Surrogate-model predictions

[surrogate HSE06] 4H-SiC, one Sc atom in place of a host Si atom and Sn substituting for Si side by side: binding energy for E_F pinned at mid-gap = -0.11 eV
[surrogate HSE06] rutile SnO2 (P42/mnm), Zr substituting for Sn directly beside a vacancy left by a missing Sn atom: energy lowering upon pairing, Zr_Sn(+1) + v_Sn(0) → Zr_Sn–v_Sn(+1) = 1.81 eV
[surrogate HSE06] litharge-type SnO, As on Sn's site next to a vacancy of Sn: binding energy (positive if they attract) (As_Sn(+1) + v_Sn(-2) → As_Sn–v_Sn(-1)) = 0.68 eV
[ML-HSE06] β-Si3N4, 1NN complex of substitutional K on the Si site with a single Na interstitial: neutral-state association energy = 5.45 eV
[surrogate HSE06] crystalline InGaZnO4, with Ga and Zn ordered in rows, Zr-on-In substitution with Mg substituting for Zn as its nearest neighbour: binding energy evaluated at the conduction band's bottom = 0.06 eV
[surrogate HSE06] zinc-blende CdTe (F-43m), Cl-on-Te substitution paired with a single Br atom replacing Te at nearest-neighbour distance: charge-neutral pair binding energy = 0.1 eV
[estimated HSE06] diamond, S atom occupying a C site next to Sr substituting for C: binding energy (positive if they attract) (S_C(+2) + Sr_C(-1) → S_C–Sr_C(+1)) = 4.55 eV
[surrogate HSE06] wurtzite BeO, Re_Be substitutional defect paired with a single Zn atom replacing Be at nearest-neighbour distance: reaction energy gain for Re_Be(+3) + Zn_Be(0) → Re_Be–Zn_Be(+3) = -0.06 eV